ML estimates for possibly hypothetical materials:

| Formula | Symmetry | Method | Vibrational free energy F_vib at T = 600 K [meV atom⁻¹] |
|---|---|---|---|
| monoclinic Cd(IO3)2 | #4 | ML-DFT-r2SCAN | -87 |
| orthorhombic Ba2Cu2O5 | #55 | ML-DFT-r2SCAN | -96 |
| monoclinic CaZn2(O2)(AsO4)2 | #15 | ML-DFT-r2SCAN | -68 |
| La3PdO7 | Cmcm | ML-DFT-r2SCAN | -87 |